All results below come from a machine-learned surrogate that estimates what the named method would give; none is a calculation or measurement. Some random noise has been added.

Question: For an extra Mn atom between lattice sites at the boundary between SiGe(110) and a film of PtSi (remark: an idealized interface), what is the interface segregation energy (referenced to the dopant inside the semiconductor, negative if the best interface site attracts it) in surrogate DFT-r2SCAN? Answer: -1.6 eV.
For a system consisting of a vacancy decorated with one Te and two B on adjacent substitutional sites in Si (remark: all defects neutral), the surrogate DFT-HSE06 total cluster binding energy is 4.4 eV.
Within surrogate DFT-HSE06, the binding energy of the complex (neutral defects, isolated defects minus complex) for interstitial Pd next to a vacancy on the O sublattice in A-lanthanum(III) oxide comes to 3.4 eV.
Note on a nearest-neighbor As_Si–Cd_Si pair in Si: binding energy for neutral pair from neutral constituents (energy released on pairing) with surrogate DFT-HSE06 is 1.82 eV.
The entry for a S–N defect pair (S<sub>i</sub>–N<sub>i</sub>) in cubic yttrium oxide records the surrogate DFT-HSE06 E<sub>b</sub> (energy released on pairing) for neutral defects as 2.6 eV.
